A fitted model's guesses (not first-principles results)

| crystal | space group | system | functional | surface formation energy [J/m²] |
|---|---|---|---|---|
| monoclinic MnNbO4 (manganese niobium oxide) | C2/m | (10-1) facet | ML-r2SCAN | 0.65 |